Estimated by a model fitted to DFT

formula  theory  remark  work per unit area to separate the interface into two free surfaces [J/m2]
P63/mmc Nd(0001) on I4/mmm Ca4P2O(110)  ML-estimated r2SCAN+rVV10  this method failed a lab check: work of separation  0.98
film of Mo5Si3(101) [I4/mcm] on ScPd3(111) [Pm-3m]  ML-estimated r2SCAN+rVV10  -  3.73